{"compound": "cubic BP(111)B/trigonal SiO₂(011̄1) interface", "method": "ML-r²SCAN+rVV10 with HSE06 band edges", "valence band step from SiO₂ to BP [eV]": 3.87}
{"compound": "cubic LaAlO₃(110)/perovskite GdGaO₃(001) interface", "method": "ML-r²SCAN+rVV10 with HSE06 band edges", "remark": "4f levels left out", "valence band step from GdGaO₃ to LaAlO₃ [eV]": 0.04}
{"compound": "F-43m BP(110) on R-3c Al2O3(01-12)", "method": "ML-r²SCAN+rVV10 with HSE06 band edges", "valence band step from Al₂O₃ to BP [eV]": 4.40}
{"compound": "cubic AlAs(111)B/rhombohedral Bi₂Se₃(0001) interface, lattice match 2", "method": "ML-r²SCAN+rVV10 with HSE06 band edges", "valence band step from Bi₂Se₃ to AlAs [eV]": 0.73}
{"compound": "X₁-La₂SiO₅(010)/rhombohedral Ga₂O₃(011̄2) interface, lattice match 2", "method": "ML-r²SCAN+rVV10 with HSE06 band edges", "valence band step from Ga₂O₃ to La₂SiO₅ [eV]": 0.36}
{"compound": "P63/mmc WS2(0001) on C2/c MgIn4O7(20-1)", "method": "ML-r²SCAN+rVV10 with HSE06 band edges", "valence band step from MgIn₄O₇ to WS₂ [eV]": 1.34}
{"compound": "hexagonal BeO(112̄0)/perovskite KMgH₃(100) interface", "method": "ML-r²SCAN+rVV10 with HSE06 band edges", "valence band step from KMgH₃ to BeO [eV]": -2.84}
{"compound": "orthorhombic ScAlN₂(100) [wurtzite (11-20)]/SiO₂(100) [I4̄2d] interface", "method": "ML-r²SCAN+rVV10 with HSE06 band edges", "valence band step from SiO₂ to ScAlN₂ [eV]": 3.04}
{"compound": "hexagonal MoSe₂(0001)/monoclinic Bi₂Se₃O₁₀(100) interface", "method": "ML-r²SCAN+rVV10 with HSE06 band edges", "valence band step from Bi₂Se₃O₁₀ to MoSe₂ [eV]": 3.47}
{"compound": "I-42d ZnSnAs2(101) on Cmcm Ta3N5(110)", "method": "ML-r²SCAN+rVV10 with HSE06 band edges", "valence band step from Ta₃N₅ to ZnSnAs₂ [eV]": 1.59}
{"compound": "cubic Xe(100)/orthorhombic Ba₂ZnSb₂(010) interface", "method": "ML-r²SCAN+rVV10 with HSE06 band edges", "valence band step from Ba₂ZnSb₂ to Xe [eV]": -5.30}
{"compound": "cubic BaF₂(110)/tetragonal Ba₂ZnN₂(001) interface", "method": "ML-r²SCAN+rVV10 with HSE06 band edges", "valence band step from Ba₂ZnN₂ to BaF₂ [eV]": -6.18}
{"compound": "tetragonal KN₃(001)/post-perovskite CaPtO₃(110) interface", "method": "ML-r²SCAN+rVV10 with HSE06 band edges", "valence band step from CaPtO₃ to KN₃ [eV]": -0.65}
{"compound": "P63/m Si3N4(10-10) on Pca21 HfO2(100)", "method": "ML-r²SCAN+rVV10 with HSE06 band edges", "valence band step from HfO₂ to Si₃N₄ [eV]": 2.16}
{"compound": "hexagonal MoSe₂(0001)/tetragonal CaHI(001) interface", "method": "ML-r²SCAN+rVV10 with HSE06 band edges", "valence band step from CaHI to MoSe₂ [eV]": 1.35}
{"compound": "Fm-3m YN(100) on P-6c2 BaTiSi3O9(0001)", "method": "ML-r²SCAN+rVV10 with HSE06 band edges", "valence band step from BaTiSi₃O₉ to YN [eV]": 2.63}
{"compound": "Fm-3m RbF(100) on P-4m2 Si3Ge(110) [diamond structure (100)]", "method": "ML-r²SCAN+rVV10 with HSE06 band edges", "valence band step from Si₃Ge to RbF [eV]": -5.45}
{"compound": "brownmillerite Ba₂In₂O₅(100)/trigonal SrMg₂N₂(101̄1) interface, lattice match 3", "method": "ML-r²SCAN+rVV10 with HSE06 band edges", "valence band step from SrMg₂N₂ to Ba₂In₂O₅ [eV]": -0.31}
{"compound": "orthorhombic GeS(001)/rhombohedral GeTe(112̄0) interface, lattice match 2", "method": "ML-r²SCAN+rVV10 with HSE06 band edges", "valence band step from GeTe to GeS [eV]": -0.42}
{"compound": "zinc-blende BeTe(111)B/fluorite CaF₂(111) interface, lattice match 2", "method": "ML-r²SCAN+rVV10 with HSE06 band edges", "valence band step from CaF₂ to BeTe [eV]": 5.60}
{"compound": "orthorhombic BaMgF₄(010)/cubic SrZrO₃(110) interface", "method": "ML-r²SCAN+rVV10 with HSE06 band edges", "valence band step from SrZrO₃ to BaMgF₄ [eV]": -3.33}
{"compound": "F-43m ZnS(110) on Pbca PdSe2(001)", "method": "ML-r²SCAN+rVV10 with HSE06 band edges", "valence band step from PdSe₂ to ZnS [eV]": -1.40}
{"compound": "hexagonal BN(0001)/rhombohedral RbLuO₂(101̄1) interface", "method": "ML-r²SCAN+rVV10 with HSE06 band edges", "valence band step from RbLuO₂ to BN [eV]": -1.66}
{"compound": "hexagonal CdS(101̄0)/wurtzite-derived Mg₂PN₃(100) interface", "method": "ML-r²SCAN+rVV10 with HSE06 band edges", "valence band step from Mg₂PN₃ to CdS [eV]": -0.44}